Formula	Symmetry	System	Functional	Remark	Result
(101)-oriented Tb3AlO3N2 surface	Pnma, No. 62	from the bulk band edges	ML-DFT (r2SCAN)	4f levels left out	ionization potential (IP) 4.03 eV
SrHI in bilayer form	-	-	ML-r2SCAN+rVV10	this method failed a lab check	interlayer separation energy 0.251 J m⁻²
Ir2B3	Cm, No. 8	-	ML-DFT (PBEsol)	-	electron-phonon resistivity at 300 K 33.4 uOhm cm
In0.5Al0.1875Ga0.3125As–AlAs heterointerface on a (001) InP substrate	-	-	ML-HSE06 with spin–orbit coupling	this method failed a lab check	conduction band step from In0.5Al0.1875Ga0.3125As to AlAs 0.43 eV
ZrTa2S4	C2/m, No. 12	-	ML-hybrid DFT (HSE06)	-	predicted band gap Eg 0.00 eV
V12MnSi3	Pmmm, No. 47	-	ML-DFT (r2SCAN)	-	heat of formation -0.39 eV per atom
(010)-oriented TiGeBi4O10 surface	P-1, No. 2	-	ML-RPBE	-	HCOO adsorption energy (RPBE) 0.21 eV
β-Ga2O3–β-(Al0.75Ga0.25)2O3 heterointerface on a (−201) β-Al1.25In0.5Ga0.25O3 substrate	-	-	an ML model of a dielectric-dependent hybrid with spin–orbit coupling	this method failed a lab check	conduction band step from β-Ga2O3 to β-Al1.5Ga0.5O3 1.19 eV
BeScBO4	R3, No. 146	temperature: 300	ML-DFT (r2SCAN)	-	Tr(κL)/3 of the isotopically pure material at 300 K (BTE, r2SCAN functional) 11.5 W m⁻¹ K⁻¹
In0.1875Ga0.8125As0.6875Sb0.3125–AlAsSb (50% Sb) heterointerface on a (001) InAs substrate	-	-	ML-HSE06 with spin–orbit coupling	this method failed a lab check	conduction band step from In0.1875Ga0.8125As0.6875Sb0.3125 to AlAs0.5Sb0.5 0.76 eV
ordered In0.25Al0.75Sb	P-43m, No. 215	-	ML-DFT (r2SCAN)	-	electronic contribution to the dielectric constant from r2SCAN 11.0
AgMg2ScSe4	I-42m, No. 121	at T = 300 K	ML-r2SCAN+rVV10	-	isotopically pure κph 1.71 W m⁻¹ K⁻¹
I-42d CuGaS2(110) on P42/mnm GeO2(110)	-	-	ML-r2SCAN+rVV10 with HSE06 band edges	-	valence band step from GeO2 to CuGaS2 2.78 eV
Mn4SO6F5	Pmm2	-	ML-r2SCAN+U and HSE06	-	static k value 8.5
Ti6Mn4Sn2O21	P63, No. 173	-	ML-r2SCAN+U	-	K0 169 GPa
bilayer MoLi2Se4	-	-	ML-r2SCAN+rVV10	this method failed a lab check	interlayer separation energy 0.233 J m⁻²
ZrTi2Fe6O12	P1, No. 1	Fe–Zr antisite pair, charge: 0	ML-r2SCAN+U	-	formation energy of a pair of neighbouring anti-site defects 0.39 eV
Ta2PdTe6 in bilayer form	-	-	ML-r2SCAN+rVV10	this method failed a lab check	interlayer separation energy 0.352 J m⁻²
tetragonal NbPd3 (001) on top of orthorhombic Cu2ZnSiS4 (010)	-	-	ML-r2SCAN+rVV10 with HSE06 band edges	this method failed a lab check	n-SBH 1.39 eV
BiTbO3	R3c, No. 161	-	ML-r2SCAN+rVV10	-	heat of formation -2.59 eV per atom
TaNi2Te2	I4/mmm, No. 139	-	ML-DFT (PBEsol)	-	K0 51.1 GPa
Te-Ge-Si-W glass (23 at.% Ge, 21 at.% Si and 19 at.% W, balance Te)	-	-	ML-r2SCAN with HSE06's shift	a learned potential made the glass; this method failed a lab check	predicted Tauc band gap 1.11 eV
Sn6Ge	C2/c	-	ML-DFT (r2SCAN)	-	K0 45.4 GPa
Nb2Mo3	P4/mmm	-	ML-DFT (r2SCAN)	without LO-TO splitting	ω_max(Γ) 270 cm-1
USb2	P4/nmm, No. 129	-	ML-r2SCAN+rVV10	-	K0 71 GPa
Mg2BrCl3	R-3m	interstitial H	ML-r2SCAN+rVV10 with HSE06 band edges	further charges may be stable	(0/−) CTL above the VBM 3.85 eV
InAsP (62.5% P)–GaSb heterointerface on a (001) InP substrate	-	-	ML-HSE06 with spin–orbit coupling	this method failed a lab check	conduction band step from InAs0.375P0.625 to GaSb 0.74 eV
Ca2NF	Fd-3m	Ni on Ca's site	ML-hybrid DFT (HSE06)	further charges may be stable	(0/−) CTL above the VBM 1.45 eV
IGTO glass (Sn:Ga:In = 76:18:6)	-	-	ML-r2SCAN+rVV10	a learned potential made the glass	elastic modulus (E) 129 GPa
(10-11)-oriented CaLa2AgAs2 surface	P63/mmc, No. 194	-	ML-DFT (r2SCAN)	-	work function φ 2.86 eV
solid solution of potassium in cobalt at a temperature of 900 K	-	-	ML-DFT (r2SCAN)	-	grain boundary segregation free energy -1.84 eV
Mg2Cd6HgAs6	P-4	(201) surface	ML-DFT (r2SCAN)	-	surface energy γ 0.49 J m⁻²